Machine-learning estimates, not calculations

Compound & Space group & System & Method & Result \\
\hline
alpha-quartz germanium(IV) oxide & P3$_1$21 & $\mathrm{In_{Ge}}$–$\mathrm{Si_{Ge}}$ pair & ML-HSE06 & pair binding energy for ($\mathrm{In_{Ge}}$–$\mathrm{Si_{Ge}}$)′ formed from $\mathrm{In_{Ge}}$′ + $\mathrm{Si_{Ge}}^{×}$ (positive means attraction) 0.13 eV \\
h-BN & P63/mmc & I on N's site next to interstitial Cr & ML-predicted HSE06 & pair binding energy for neutral pair from neutral constituents (positive means attraction) 1.36 eV \\
rutile SnO2 & P42/mnm & Be on Sn's site next to Ni on Sn's site & ML-predicted HSE06 & pair binding energy for ($\mathrm{Be_{Sn}}$–$\mathrm{Ni_{Sn}}$)′′ formed from $\mathrm{Be_{Sn}}$′ + $\mathrm{Ni_{Sn}}$′ (positive means attraction) 0.54 eV \\
wurtzite gallium mononitride & - & $\mathrm{Si_{N}}$–$\mathrm{Y_{Ga}}$ pair & ML-HSE06 & pair binding energy for neutral pair from neutral constituents (positive means attraction) -0.05 eV \\
zinc-blende InP & F-43m & Mg on In's site next to interstitial vanadium (V, which isn't a vacancy) & ML-estimated HSE06 & pair binding energy for Fermi level at the valence band maximum (positive means attraction) 1.2 eV \\
monoclinic HfO2 & P21/c & Na on Hf's site next to interstitial vanadium (V, which isn't a vacancy) & estimated HSE06 & pair binding energy for ($\mathrm{Na_{Hf}}$–$\mathrm{vanadium_{i}}$)′ formed from $\mathrm{Na_{Hf}}$′′′ + $\mathrm{vanadium_{i}}^{••}$ (positive means attraction) 2.32 eV \\
hexagonal lanthanum sesquioxide & - & $\mathrm{B_{La}}$–$\mathrm{Hf_{La}}$ pair & ML-HSE06 & pair binding energy for neutral pair from neutral constituents (positive means attraction) 0.59 eV \\
bixbyite diindium trioxide & - & $\mathrm{Sc_{In}}$–$\mathrm{F_{i}}$ pair & ML-estimated HSE06 & pair binding energy for neutral pair from neutral constituents (positive means attraction) 0.42 eV \\
baddeleyite (zirconium(IV) oxide) & - & $\mathrm{Na_{i}}$–$\mathrm{Ni_{i}}$ pair & estimated HSE06 & pair binding energy for ($\mathrm{Na_{i}}$–$\mathrm{Ni_{i}}$)$^{••}$ formed from $\mathrm{Na_{i}}^{•}$ + $\mathrm{Ni_{i}}^{•}$ (positive means attraction) -0.06 eV \\
rhombohedral lanthanum aluminium oxide & - & $\mathrm{Fe_{i}}$–$\mathrm{Ni_{i}}$ pair & ML-HSE06 & pair binding energy for neutral pair from neutral constituents (positive means attraction) 0.51 eV \\
zincblende zinc telluride & - & $\mathrm{H_{i}}$–$\mathrm{Mn_{i}}$ pair & surrogate HSE06 & pair binding energy for ($\mathrm{H_{i}}$–$\mathrm{Mn_{i}}$)$^{×}$ formed from $\mathrm{H_{i}}$′ + $\mathrm{Mn_{i}}^{•}$ (positive means attraction) 1.05 eV \\
4H-carborundum & - & $\mathrm{Te_{Si}}$–$\mathrm{O_{i}}$ pair & ML-predicted HSE06 & pair binding energy for ($\mathrm{Te_{Si}}$–$\mathrm{O_{i}}$)′′ formed from $\mathrm{Te_{Si}}^{×}$ + $\mathrm{O_{i}}$′′ (positive means attraction) 0.82 eV \\
indium gallium zinc oxide & P2/m & $\mathrm{Mg_{In}}$–$\mathrm{O_{i}}$ pair, long-range-ordered alloy & ML-estimated HSE06 & pair binding energy for ($\mathrm{Mg_{In}}$–$\mathrm{O_{i}}$)′ formed from $\mathrm{Mg_{In}}$′ + $\mathrm{O_{i}}^{×}$ (positive means attraction) 0.35 eV \\
wurtzite beryllium monoxide & P6$_3$mc & $\mathrm{Ca_{Be}}$–$\mathrm{W_{Be}}$ pair & surrogate HSE06 & pair binding energy for ($\mathrm{Ca_{Be}}$–$\mathrm{W_{Be}}$)′ formed from $\mathrm{Ca_{Be}}^{×}$ + $\mathrm{W_{Be}}$′ (positive means attraction) 0.53 eV \\
fluorite calcium difluoride & - & $\mathrm{B_{Ca}}$–$\mathrm{O_{F}}$ pair & ML-predicted HSE06 & pair binding energy for neutral pair from neutral constituents (positive means attraction) 5.25 eV \\
zincblende Si$_{0.5}$Ge$_{0.5}$ & - & phosphorus substituting for silicon neighboring vanadium at an interstitial site, long-range-ordered alloy & surrogate HSE06 & pair binding energy for ($\mathrm{P_{Si}}$–$\mathrm{vanadium_{i}}$)$^{••}$ formed from $\mathrm{P_{Si}}^{•}$ + $\mathrm{vanadium_{i}}^{•}$ (positive means attraction) -0.17 eV \\
monoclinic gallium sesquioxide & - & $\mathrm{As_{Ga}}$–$\mathrm{Ga_{i}}$ pair & surrogate HSE06 & pair binding energy for neutral pair from neutral constituents (positive means attraction) 1.04 eV \\
alpha-SnO & P4/nmm & N on O's site next to N on O's site & ML-predicted HSE06 & pair binding energy for ($\mathrm{N_{O}}$–$\mathrm{N_{O}}$)′ formed from $\mathrm{N_{O}}$′ + $\mathrm{N_{O}}$′ + h⁺ (positive means attraction) 0.22 eV \\
ZrSiO4 & I41/amd & Ag on Si's site next to B on Si's site & ML-estimated HSE06 & pair binding energy for ($\mathrm{Ag_{Si}}$–$\mathrm{B_{Si}}$)$^{••}$ formed from $\mathrm{Ag_{Si}}^{•}$ + $\mathrm{B_{Si}}^{•}$ (positive means attraction) 0.83 eV \\
bixbyite scandium sesquioxide & - & $\mathrm{C_{O}}$–$\mathrm{Y_{Sc}}$ pair & ML-predicted HSE06 & pair binding energy for ($\mathrm{C_{O}}$–$\mathrm{Y_{Sc}}$)$^{••}$ formed from $\mathrm{C_{O}}^{••}$ + $\mathrm{Y_{Sc}}^{×}$ (positive means attraction) 0.3 eV \\
HfZrO4 & Pc & Hf on O's site next to interstitial Cu, an ordered alloy & ML-predicted HSE06 & pair binding energy for ($\mathrm{Hf_{O}}$–$\mathrm{Cu_{i}}$)′′ formed from $\mathrm{Hf_{O}}$′ + $\mathrm{Cu_{i}}$′ (positive means attraction) 1.35 eV \\
wurtzite ZnO & P63mc & C on O's site next to interstitial Li & ML-HSE06 & pair binding energy for ($\mathrm{C_{O}}$–$\mathrm{Li_{i}}$)$^{•••}$ formed from $\mathrm{C_{O}}^{••}$ + $\mathrm{Li_{i}}^{•}$ (positive means attraction) -0.56 eV \\
c-elemental silicon & - & $\mathrm{V_{Si}}$–$\mathrm{N_{i}}$ pair & surrogate HSE06 & pair binding energy for ($\mathrm{V_{Si}}$–$\mathrm{N_{i}}$)′ formed from $\mathrm{V_{Si}}$′ + $\mathrm{N_{i}}^{×}$ (positive means attraction) 2.76 eV \\
zincblende gallium monophosphide & F$\bar{4}$3m & $\mathrm{Cl_{P}}$–$\mathrm{Ti_{Ga}}$ pair & surrogate HSE06 & pair binding energy for ($\mathrm{Cl_{P}}$–$\mathrm{Ti_{Ga}}$)$^{×}$ formed from $\mathrm{Cl_{P}}^{×}$ + $\mathrm{Ti_{Ga}}^{×}$ (positive means attraction) 0.87 eV \\
alpha-quartz SiO2 & P3221 & interstitial Cu next to interstitial H & ML-estimated HSE06 & pair binding energy for neutral pair from neutral constituents (positive means attraction) 4.11 eV \\
hafnium(IV) silicate & I4$_1$/amd & $\mathrm{Ti_{Hf}}$–$\mathrm{Zn_{Si}}$ pair & ML-estimated HSE06 & pair binding energy for ($\mathrm{Ti_{Hf}}$–$\mathrm{Zn_{Si}}$)′ formed from $\mathrm{Ti_{Hf}}^{×}$ + $\mathrm{Zn_{Si}}$′ (positive means attraction) 0.48 eV \\
zincblende gallium monoarsenide & F$\bar{4}$3m & $\mathrm{Mg_{Ga}}$–$\mathrm{Be_{i}}$ pair & surrogate HSE06 & pair binding energy for ($\mathrm{Mg_{Ga}}$–$\mathrm{Be_{i}}$)$^{•}$ formed from $\mathrm{Mg_{Ga}}$′ + $\mathrm{Be_{i}}^{••}$ (positive means attraction) 0.9 eV \\
beta-trisilicon tetranitride & - & $\mathrm{Lu_{Si}}$–$\mathrm{P_{N}}$ pair & ML-predicted HSE06 & pair binding energy for ($\mathrm{Lu_{Si}}$–$\mathrm{P_{N}}$)$^{••••}$ formed from $\mathrm{Lu_{Si}}^{•}$ + $\mathrm{P_{N}}^{••}$ + h⁺ (positive means attraction) 3.51 eV \\
CuAu-I ordered In$_{0.5}$Ga$_{0.5}$As & P$\bar{4}$m2 & $\mathrm{Re_{In}}$–$\mathrm{V_{As}}$ pair, long-range-ordered alloy & ML-HSE06 & pair binding energy for Fermi level in the middle of the gap (positive means attraction) 0.11 eV \\
wurtzite AlN & P63mc & B on Al's site next to interstitial Cl & ML-HSE06 & pair binding energy for ($\mathrm{B_{Al}}$–$\mathrm{Cl_{i}}$)′ formed from $\mathrm{B_{Al}}^{×}$ + $\mathrm{Cl_{i}}$′ (positive means attraction) 1.1 eV \\
α-Al2O3 & R-3c & Fe on Al's site next to N on O's site & ML-predicted HSE06 & pair binding energy for ($\mathrm{Fe_{Al}}$–$\mathrm{N_{O}}$)′′′ formed from $\mathrm{Fe_{Al}}$′′ + $\mathrm{N_{O}}$′ (positive means attraction) -1.04 eV \\
C & Fd-3m & interstitial N next to interstitial O & ML-HSE06 & pair binding energy for ($\mathrm{N_{i}}$–$\mathrm{O_{i}}$)$^{•}$ formed from $\mathrm{N_{i}}^{•}$ + $\mathrm{O_{i}}^{×}$ (positive means attraction) 2.86 eV \\